Estimates, from a fitted model

Columns: ML-estimated band gap [eV]; ML-estimated Debye temperature θ_D [K]
Cd2InAgSnSe6: 1.2, 177
Pb₀.₁₂Ge₀.₈₈Se (No. 62): 1.0, 200
N₂Sm: 0.9, 409
Cu2SnHgTe2.4Se1.6: 0.45, 187
BiCa₃O₁₂P₃: 4.1, 441
SrSnHgSe4 (Fddd): 2.0, 171
CsZn2BI2O3: 5.4, 175
Na₁.₆Ag₀.₄Te: 2.5, 182
Sr₀.₄Mn₀.₆HfB₂O₆: 4.2, 500
Eu₆H₃O₁₃V: 3.1, 357
Sr₂.₉₉Li₀.₀₁Fe₂O₅Cl₂ (No. 139): 2.2, 358
Ca₃O₃SbY: 2.0, 392
Te₀.₆S₀.₄: 1.2, 162
RbTbTe₂: 2.2, 176
AsRb₃Se₁₁Ta₂: 1.5, 151
F₆I₂SSb: 2.9, 126